# Learned estimates of DFT results (not simulated directly)

According to ML-HSE06, a Sb-on-Ge substitution in Cu2CdGeS4 (copper cadmium germanium sulfide) [Pmn2_1] (remark: further charges may be stable) has a trap level E_t − E_v (1+/0) of 0.93 eV.
According to ML-HSE06, Cl on O's site in MgGa2O4 [Imma] (remark: further charges may be stable) has a trap level E_t − E_v (1+/0) of 4.53 eV.